Q: What does ML-r²SCAN+U give for ZnNiGe2O6 (C2/c)?
A: The highest Γ-point LO phonon wavenumber is 887 1/cm.

Q: What does ML-DFT (r2SCAN) give for Sn2ZnGeS4 (Pc)?
A: The highest Γ-point LO phonon wavenumber is 327 1/cm.

Task: estimate the ML-r²SCAN+rVV10 result for Bi2Se2S (C2/m).
Answer: highest Γ-point LO phonon wavenumber 272 1/cm

Q: What does ML-r²SCAN+rVV10 give for Na3Gd4TlGe4S16 (P2/m)?
A: The highest Γ-point LO phonon wavenumber is 448 1/cm.

Q: What does ML-DFT (r2SCAN) give for Ni9O10 (P-1)?
A: The highest Γ-point LO phonon wavenumber is 585 1/cm.

Q: What does ML-DFT (r2SCAN) give for Fe3Si4O12 (P-1)?
A: The highest Γ-point LO phonon wavenumber is 1172 1/cm.

Task: estimate the ML-DFT (r2SCAN) result for NaAlSe2 (Pna21).
Answer: highest Γ-point LO phonon wavenumber 404 1/cm

Task: estimate the ML-r²SCAN+rVV10 result for potassium hexachlorotitanate (Fm-3m).
Answer: highest Γ-point LO phonon wavenumber 389 1/cm

Q: What does ML-r²SCAN+rVV10 give for HgCd3Te4 (Pmn21)?
A: The highest Γ-point LO phonon wavenumber is 164 1/cm.

Q: What does ML-r²SCAN+rVV10 give for YSc2In3Te6 (C2/m)?
A: The highest Γ-point LO phonon wavenumber is 226 1/cm.

Task: estimate the ML-r²SCAN+rVV10 result for Mg6SnSe2S6 (R3).
Answer: highest Γ-point LO phonon wavenumber 404 1/cm

Q: What does ML-DFT (r2SCAN) give for Ca4V6Hg3Te2O28 (P-1)?
A: The highest Γ-point LO phonon wavenumber is 994 1/cm.

Q: What does ML-r²SCAN+U give for Lu2GdCrO6 (R3)?
A: The highest Γ-point LO phonon wavenumber is 651 1/cm.

Task: estimate the ML-r²SCAN+rVV10 result for YPu2Ag3Se6 (C222).
Answer: highest Γ-point LO phonon wavenumber 205 1/cm

Task: estimate the ML-DFT (r2SCAN) result for MgInPSe (R3m).
Answer: highest Γ-point LO phonon wavenumber 364 1/cm

Q: What does ML-r²SCAN+rVV10 give for rubidium monoxide (R-3m)?
A: The highest Γ-point LO phonon wavenumber is 337 1/cm.

Q: What does ML-DFT (r2SCAN) give for Sr3GaP3 (Cmce)?
A: The highest Γ-point LO phonon wavenumber is 341 1/cm.

Q: What does ML-DFT (r2SCAN) give for BaCl2·2H2O (P21/c)?
A: The highest Γ-point LO phonon wavenumber is 3720 1/cm.

Task: estimate the ML-r²SCAN+U result for SrNiGeO6 (P312).
Answer: highest Γ-point LO phonon wavenumber 724 1/cm

Q: What does ML-DFT (r2SCAN) give for Zn4InGaSnO9 (Imma)?
A: The highest Γ-point LO phonon wavenumber is 671 1/cm.

Task: estimate the ML-DFT (r2SCAN) result for Cs5RbIn2Bi2As2 (Cm).
Answer: highest Γ-point LO phonon wavenumber 196 1/cm

Q: What does ML-r²SCAN+rVV10 give for SrSn5Te4S12 (P-1)?
A: The highest Γ-point LO phonon wavenumber is 357 1/cm.

Q: What does ML-DFT (r2SCAN) give for La3YSe2O12 (P2/c)?
A: The highest Γ-point LO phonon wavenumber is 804 1/cm.

Task: estimate the ML-r²SCAN+rVV10 result for Cs3Li3AsPSe6 (P21).
Answer: highest Γ-point LO phonon wavenumber 445 1/cm